Machine-learning estimates, not calculations

ML-r2SCAN+rVV10 run on ScAlO3 (100) with a ScRh3 (111) overlayer (remark: this method failed a lab check: work of separation) finished: work of separation = 1.98 J/m²
ML-r2SCAN+rVV10 run on Hf3AlN (001) with a ZrTe2 (0001) overlayer finished: work of separation = 1.45 J/m²
ML-r2SCAN+rVV10 run on Nb3Se4 (11-20) with a TmAu (100) overlayer finished: work of separation = 2 J/m²
ML-r2SCAN+rVV10 run on Ca (111) with a Ti8Se3 (001) overlayer finished: work of separation = 1.71 J/m²
ML-r2SCAN+rVV10 run on I4/mmm Bi2O2Te(103) on Pnma PbCl2(001) finished: work of separation = 0.4 J/m²
ML-r2SCAN+rVV10 run on CaSO4 (001) with a NaCl (110) overlayer finished: work of separation = 0.33 J/m²
ML-r2SCAN+rVV10 run on SiC2N4 (110) with a CoGa (110) overlayer (remark: this method failed a lab check: work of separation) finished: work of separation = 0.44 J/m²
ML-r2SCAN+rVV10 run on P6/mmm LaZn5(0001) on R-3m Sb2Te2Se(0001) (remark: this method failed a lab check: work of separation) finished: work of separation = 1.11 J/m²
ML-r2SCAN+rVV10 run on CuGaTe2 (110) with a V (110) overlayer (remark: this method failed a lab check: work of separation) finished: work of separation = 2.51 J/m²
ML-r2SCAN+rVV10 run on P63/mmc Nb2AlC(0001) on P4/mbm YB4(100) finished: work of separation = 3.21 J/m²
ML-r2SCAN+rVV10 run on InP (110) with a SrMg2Bi2 (0001) overlayer finished: work of separation = 0.85 J/m²
ML-r2SCAN+rVV10 run on Rb2O (100) with a Fe (110) overlayer (remark: this method failed a lab check: work of separation) finished: work of separation = 0.58 J/m²
ML-r2SCAN+rVV10 run on NbGa3 (001) with a TiSe (10-10) overlayer finished: work of separation = 1.51 J/m²
ML-r2SCAN+rVV10 run on NbP (103) with a RuO2 (110) overlayer finished: work of separation = 1.8 J/m²
ML-r2SCAN+rVV10 run on P-3m1 La2O3(01-11) on Fm-3m CeO2(111) finished: work of separation = 1.44 J/m²
ML-r2SCAN+rVV10 run on MgPd (110) with a TiAl3 (112) overlayer finished: work of separation = 2.78 J/m²
ML-r2SCAN+rVV10 run on HfPdSn (100) with a Tc (10-10) overlayer (remark: this method failed a lab check: work of separation) finished: work of separation = 3.16 J/m²
ML-r2SCAN+rVV10 run on F-43m GaAs(100) on I4/mmm Sr2ZnN2(001) finished: work of separation = 1.45 J/m²
ML-r2SCAN+rVV10 run on Ru (0001) with a TaAs (001) overlayer finished: work of separation = 5.78 J/m²
ML-r2SCAN+rVV10 run on MgF2 (100) with an AlNbO4 (20-1) overlayer finished: work of separation = 0.64 J/m²
ML-r2SCAN+rVV10 run on BaS (100) with a V3S (100) overlayer (remark: this method failed a lab check: work of separation) finished: work of separation = 1.45 J/m²
ML-r2SCAN+rVV10 run on LaBO3 (100) with a rhombohedral Ga2O3 (01-12) overlayer finished: work of separation = 1.44 J/m²
ML-r2SCAN+rVV10 run on SrTiO3 (110) with a MoN (10-11) overlayer (remark: this method failed a lab check: work of separation) finished: work of separation = 1.78 J/m²
ML-r2SCAN+rVV10 run on ZnTe (110) with a RbErS2 (10-14) overlayer finished: work of separation = 0.41 J/m²
ML-r2SCAN+rVV10 run on Ta2N (0001) with a HoHg (110) overlayer finished: work of separation = 3.37 J/m²
ML-r2SCAN+rVV10 run on TiAl(101) on MoO2(100) (tugarinovite structure) (remark: this method has passed no lab check, and failed one on pairs that react) finished: work of separation = 2.8 J/m²
ML-r2SCAN+rVV10 run on SrMg (100) with a Ni (100) overlayer finished: work of separation = 2.82 J/m²
ML-r2SCAN+rVV10 run on Ta6S (001) with a Nb5Ge3 (110) overlayer finished: work of separation = 4.93 J/m²
ML-r2SCAN+rVV10 run on CuGaS2 (110) with a ZrRu (100) overlayer (remark: this method failed a lab check: work of separation) finished: work of separation = 2.62 J/m²
ML-r2SCAN+rVV10 run on Cmcm ZrSi2(001) on Fm-3m YB12(110) finished: work of separation = 2.97 J/m²
ML-r2SCAN+rVV10 run on Nb (110)/Ni2Si (210) (Co2Si type) interface (remark: this method has passed no lab check, and failed one on pairs that react) finished: work of separation = 4.37 J/m²
ML-r2SCAN+rVV10 run on NbAu2 (10-10) with a Ti (10-11) overlayer finished: work of separation = 4.97 J/m²